A fitted model's guesses for possibly hypothetical materials (not calculations)

GdPaO4 (Cccm), (111) surface, from the bulk band edges
functional: ML-HSE
ionization potential: 7.13 eV

NaCdAlP2 (11-1) (P2/m, No. 10), from the bulk band edges
functional: ML-r²SCAN+rVV10
ionization potential: 4.36 eV

NdYO3 (0001) (R-3c, No. 167), from the bulk band edges
functional: ML-r²SCAN+U
remark: 4f levels left out
ionization potential: 4.41 eV

Ag2BiO3 (011) (Pnn2, No. 34), from the bulk band edges
functional: ML-HSE
ionization potential: 5.57 eV